Predictions of a model fitted to DFT (not first-principles results):

SrCa2(PO4)2 (space group P-1) (at 300 K) was studied in ML-r2SCAN+U, where its median speed (heat carriers) equals 3.02 km/s.